Properties predicted by machine learning for real and hypothetical materials (not simulated directly).

Calculations on CoMnV<sub>4</sub>O<sub>12</sub> [C2, no. 5] with ML-r2SCAN+U+rVV10 and HSE06 yield a static dielectric constant of 9.1.
With ML-r²SCAN, we obtain for a (10-12)-oriented surface of Sr<sub>2</sub>RhS<sub>3</sub> [P-3m1, no. 164] a work function of 3.47 eV.
Calculations on In<sub>3</sub>Co<sub>5</sub>O<sub>12</sub> [Ia-3d, no. 230] with ML-r²SCAN yield an electron effective mass of 0.60 m_e.
With ML-r2SCAN+rVV10, we obtain for amorphous Pt94Al6 oxide (remark: a learned potential made the glass) a density of 7.76 g/cm³.
With ML-r²SCAN, we obtain for Ba<sub>6</sub>NbGe<sub>9</sub>O<sub>26</sub> [P2/m, no. 10] an electronic permittivity of 3.45.
With ML-PBEsol, we obtain for Ir2Pt6BeSi3 [R3m] a predicted band gap of 0.00 eV.
Calculations on Cu<sub>2</sub>ZnGeSe<sub>4</sub>(103) covered by TiN(100) with ML-r2SCAN+rVV10 with HSE06 band edges (remark: this method failed a lab check) yield an electron barrier of 0.26 eV.
Calculations on Mg<sub>2</sub>Pt(AsO<sub>4</sub>)<sub>2</sub> [C2/m, no. 12] (T = 300 K) with ML-r²SCAN yield an isotopically pure lattice thermal conductivity of 8.6 W/(m K).